Estimates, from a fitted model

# ML-estimated energy gap [electronvolts]; ML-estimated highest optical mode frequency [cm-1]
GaAs0.9Bi0.1 [F-43m], 0.8 270
VPd7S5I, 0.69 422
CoS3Te, 1.2 412
CsPbBr2.58Cl0.42 [Pnma], 2.5 153
Al0.89BAs, 1.5 769
Sr3Tb4O9, 5.1 644
Tl7Au5S6 [Pbcn, #60], 1.5 315
Ba2NiBr2O2 [I4/mmm, #139], 2.6 502